Properties predicted by machine learning for possibly hypothetical materials (not first-principles results).

Calculations on IrCo2Sb4 (C2/m, no. 12) with ML-r2SCAN meta-GGA yield a smallest principal plasma frequency of 2.4 eV.

Calculations on Si5TiCo4 (P4/mmm, no. 123) with ML-r2SCAN meta-GGA yield a smallest principal plasma frequency of 2.5 eV.